* BiZn gate on a-Al₂O₃: ML-r2SCAN meta-GGA (remark: a learned potential made the glass; this method failed a lab check) gate electrode EWF 4.14 eV
* largely disordered NiZr gate on a-HfSiO₄: ML-r2SCAN meta-GGA (remark: a learned potential made the glass; this method failed a lab check) gate electrode EWF 3.91 eV
* AuPt gate on a-ZrO₂, interfacial oxygen 4.5 nm⁻²: ML-r2SCAN meta-GGA (remark: a learned potential made the glass; this method failed a lab check) gate electrode EWF 6.02 eV
* Ti gate on a-HfSiO₄, interfacial oxygen 4.5 nm⁻²: ML-r2SCAN meta-GGA (remark: a learned potential made the glass; this method failed a lab check) gate electrode EWF 4.01 eV